Machine-learning estimates for real and hypothetical materials

[ML-HSE06] NdNbO4 (space group P3m1), (01-14) surface, from the bulk band edges (remark: 4f levels left out): IP = 7.88 eV
[ML-HSE06] LuHf2Pt3Sn2Bi (space group P-4m2), (110) surface, from the bulk band edges: IP = 4.19 eV
[ML-HSE06] tetragonal Mg4KP3 (114) (space group P4/mmm), from the bulk band edges: IP = 4.23 eV
[ML-r2SCAN+U] BiCoMn2O6 (space group Pbcm), (010) surface, from the bulk band edges: IP = 5.14 eV
[ML-r2SCAN+U] Bi2FePdO6 (space group P1), (001) surface, from the bulk band edges: IP = 4.81 eV
[ML-r2SCAN] orthorhombic V2MgO6 (110) (space group Pbcn), from the bulk band edges: IP = 8.65 eV
[ML-HSE06] orthorhombic ZnMgSe2 (100) (space group Pnma), from the bulk band edges: IP = 6.61 eV
[ML-r2SCAN] Zn4Ta2O9 (space group P-1), (01-3) surface, from the bulk band edges: IP = 7.17 eV
[ML-HSE06] tetragonal SnCaN2 (100) (space group I41/amd), from the bulk band edges: IP = 4.42 eV
[ML-r2SCAN+rVV10] ZrS3 (space group P21/m), (101) surface, from the bulk band edges: IP = 6.10 eV
[ML-HSE06] orthorhombic Ba3GeS5 (010) (space group Pnma), from the bulk band edges: IP = 4.00 eV
[ML-HSE06] Ca3In2Sb20Se30S2 (space group Pc), (001) surface, from the bulk band edges: IP = 5.57 eV
[ML-r2SCAN] monoclinic AlLa2KSe5 (100) (space group C2/m), from the bulk band edges: IP = 4.88 eV
[ML-HSE06] Ti2GeO6 (space group Cc), (20-1) surface, from the bulk band edges: IP = 9.27 eV
[ML-HSE06] Rb3U2NpSe6 (space group C2/m), (11-1) surface, from the bulk band edges: IP = 3.15 eV
[ML-r2SCAN] orthorhombic ZrSrNSF (113) (space group Amm2), from the bulk band edges: IP = 4.90 eV
[ML-HSE06] orthorhombic NiLa2Se3F2 (110) (space group Cccm), from the bulk band edges: IP = 5.59 eV
[ML-HSE06] ThV4O12 (space group Fddd), (100) surface, from the bulk band edges: IP = 9.48 eV
[ML-r2SCAN+rVV10] monoclinic Be3MgTe4 (10-1) (space group P21), from the bulk band edges: IP = 5.56 eV
[ML-r2SCAN] TlTmSe2 (space group R-3m), (10-11) surface, from the bulk band edges (remark: 4f levels left out): IP = 4.47 eV
[ML-r2SCAN+rVV10] tetragonal TiCa5Sb3F5 (102) (space group P-4n2), from the bulk band edges: IP = 3.65 eV
[ML-r2SCAN] PrBO2Se (space group Cmc21), (100) surface, from the bulk band edges (remark: 4f levels left out): IP = 4.92 eV
[ML-HSE06] triclinic O12H12Br3N2Sb (001) (space group P-1), from the bulk band edges: IP = 7.72 eV
[ML-HSE06] tetragonal HfSiO4 (001) (space group I41/amd), from the bulk band edges: IP = 9.11 eV